Estimated by a model fitted to DFT

Within ML-predicted HSE06, a single P atom replacing O next to a single Lu atom replacing Ti in anatase TiO2 is found to have a binding energy (positive if they attract) (Lu_Ti(-1) + P_O(+3) → Lu_Ti–P_O(+2)) of 0.41 eV.